Approximate values from a learned model for known or invented materials (not simulated directly):

With ML-r2SCAN with HSE06 band edges, we obtain for a Be vacancy (VBe) in Mg2Be4Sn5Te11 [No. 119] (remark: further charges may be stable) a (0/1−) charge transition level above the VBM of 0.02 eV.
Calculations on Si on the In site (SiIn) in KInSi2O6 [No. 15] with ML-r2SCAN with HSE06 band edges (remark: further charges may be stable) yield a (0/1−) charge transition level above the VBM of 5.11 eV.
Calculations on Rb on the Cd site (RbCd) in RbCdP3O9 [No. 62] with ML-DD-RSH-CAM (remark: further charges may be stable) yield a (0/1−) charge transition level above the VBM of 2.83 eV.
With ML-DD-RSH-CAM, we obtain for Br replacing S (BrS) in MgS (magnesium sulfide) [No. 186] (remark: further charges may be stable) a (0/1−) charge transition level above the VBM of 5.30 eV.
Calculations on S vacancy in KFeVS3 [P21/m] with ML-DFT-HSE06 (remark: further charges may be stable) yield a (0/1−) charge transition level above the VBM of 1.20 eV.
Calculations on Sc on Sr's site in SrSc2O4 [Pnma] with ML-DD-RSH-CAM (remark: further charges may be stable) yield a (0/1−) charge transition level above the VBM of 6.06 eV.
Calculations on interstitial N in MgGeN2 [Pna21] with ML-DFT-HSE06 (remark: further charges may be stable) yield a (0/1−) charge transition level above the VBM of 2.85 eV.
With ML-DFT-HSE06, we obtain for an Ag vacancy (Vac_Ag) in Ag2VO3F [No. 15] (remark: further charges may be stable) a (0/1−) charge transition level above the VBM of 0.42 eV.
With ML-r2SCAN with HSE06 band edges, we obtain for the O self-interstitial (O_i) in Ga11O15N [No. 1] (remark: further charges may be stable) a (0/1−) charge transition level above the VBM of 2.70 eV.
With ML-DFT-HSE06, we obtain for Mg replacing Nd (MgNd) in NdMoO4Br [No. 2] (remark: further charges may be stable; 4f levels left out) a (0/1−) charge transition level above the VBM of 0.93 eV.
Calculations on Mo on Al's site in AgAl3As2Se2 [P-4m2] with ML-DFT-HSE06 (remark: further charges may be stable) yield a (0/1−) charge transition level above the VBM of 1.49 eV.
Calculations on a Ti vacancy (VTi) in Ti2SiO6 [No. 2] with ML-r2SCAN with HSE06 band edges (remark: further charges may be stable) yield a (0/1−) charge transition level above the VBM of 2.01 eV.
With ML-r2SCAN+rVV10 with HSE06 band edges, we obtain for a Cu vacancy (VCu) in Cu2InAlTe4 [No. 82] (remark: further charges may be stable) a (0/1−) charge transition level above the VBM of 0.03 eV.
With ML-DFT-HSE06, we obtain for Si replacing B (SiB) in Na3BP2 [No. 14] (remark: further charges may be stable) a (0/1−) charge transition level above the VBM of 1.52 eV.
Calculations on Ga on S's site in Gd6Al2Ga6S21 [P21/c] with ML-DFT-HSE06 (remark: further charges may be stable) yield a (0/1−) charge transition level above the VBM of 2.22 eV.
With ML-DFT-HSE06, we obtain for Se on the Te site (SeTe) in ordered CdTe0.25Se0.75 [No. 148] (remark: further charges may be stable) a (0/1−) charge transition level above the VBM of 1.69 eV.
Calculations on Mg replacing Y (MgY) in La3YO6 [No. 206] with ML-r2SCAN with HSE06 band edges (remark: further charges may be stable) yield a (0/1−) charge transition level above the VBM of 1.00 eV.
Calculations on a Cu vacancy (VCu) in BaCuTeF [No. 129] with ML-DD-RSH-CAM (remark: further charges may be stable) yield a (0/1−) charge transition level above the VBM of 0.06 eV.
Calculations on As replacing O (AsO) in BaBiCrO6 [No. 163] with ML-r2SCAN with HSE06 band edges (remark: further charges may be stable) yield a (0/1−) charge transition level above the VBM of 1.70 eV.
Calculations on N replacing S (NS) in Cu2HgSiTe2S2 [No. 5] with ML-r2SCAN with HSE06 band edges (remark: further charges may be stable) yield a (0/1−) charge transition level above the VBM of 0.07 eV.
With ML-r2SCAN with HSE06 band edges, we obtain for interstitial H in Cu3VSe4 [P-43m] (remark: further charges may be stable) a (0/1−) charge transition level above the VBM of 1.23 eV.
Calculations on Mg on Al's site in Ag2GaAlSe4 [I-4] with ML-DFT-HSE06 (remark: further charges may be stable) yield a (0/1−) charge transition level above the VBM of 0.06 eV.
With ML-r2SCAN with HSE06 band edges, we obtain for Y on the Mo site (YMo) in Y2Mo3O12 (yttrium molybdate) [No. 14] (remark: further charges may be stable) a (0/1−) charge transition level above the VBM of 2.66 eV.
Calculations on a H vacancy (VH) in N20H14O2 [No. 2] with ML-DFT-HSE06 (remark: further charges may be stable) yield a (0/1−) charge transition level above the VBM of 2.74 eV.
With ML-r2SCAN with HSE06 band edges, we obtain for a Li vacancy (VLi) in Li3MgBe2P3 [No. 107] (remark: further charges may be stable) a (0/1−) charge transition level above the VBM of 0.02 eV.
Calculations on N replacing Te (NTe) in Sc2Te3 (scandium(III) telluride) [No. 70] with ML-DFT-HSE06 (remark: further charges may be stable) yield a (0/1−) charge transition level above the VBM of 0.00 eV.
With ML-r2SCAN with HSE06 band edges, we obtain for an O vacancy (VO) in AmY7O12 [No. 15] (remark: further charges may be stable) a (0/1−) charge transition level above the VBM of 3.58 eV.
Calculations on a Tb vacancy (VTb) in Tb2Te3 (terbium(III) telluride) [No. 70] with ML-r2SCAN+rVV10 with HSE06 band edges (remark: further charges may be stable; 4f levels left out) yield a (0/1−) charge transition level above the VBM of 0.14 eV.
Calculations on Li replacing Be (LiBe) in Ag2BeGeSe4 [No. 82] with ML-r2SCAN with HSE06 band edges (remark: further charges may be stable) yield a (0/1−) charge transition level above the VBM of 0.07 eV.
With ML-r2SCAN+rVV10 with HSE06 band edges, we obtain for N replacing S (NS) in ordered GeSe1.5S0.5 [No. 8] (remark: further charges may be stable) a (0/1−) charge transition level above the VBM of 1.13 eV.
Calculations on N replacing Te (NTe) in Cu3NbTe4 [No. 215] with ML-r2SCAN+rVV10 with HSE06 band edges (remark: further charges may be stable) yield a (0/1−) charge transition level above the VBM of 0.16 eV.
With ML-DFT-HSE06, we obtain for interstitial N in ScTa3N6 [C2] (remark: further charges may be stable) a (0/1−) charge transition level above the VBM of 1.35 eV.